Sn2Ni2MgLa (P-3m1, #164) / ML-r²SCAN / L* value 71
BiLaO4 (Pmn21, #31) / ML-r2SCAN shifted to the HSE06 gap / optical constant n at 589 nm 2.4
IrCoCa2O6 (P21/c, #14) / ML-r2SCAN+U shifted to the HSE06 gap / refractive index along the c axis at 589 nm 3.0
RhY3C4 (Immm, #71) / ML-r²SCAN / interband ε2 at 2 eV 13
Sr6ThTe3Mo6Se23 (Pm, #6) / ML-r2SCAN shifted to the HSE06 gap / optical absorption coefficient for vertical transitions at a wavelength of 589 nm 13 per μm
RbClO4 (I41/a, #88) / ML-r2SCAN shifted to the HSE06 gap / refractive-index anisotropy at 589 nm 0.005
BiMg2Ba2SbS (I4mm, #107) / ML-r2SCAN+rVV10 and r2SCAN / maximum clamped-film piezoelectric constant e31,f 0.07 C/m²
PbBa2GeO5 (P21, #4) / ML-r2SCAN shifted to the HSE06 gap / optical constant n at 589 nm 2.0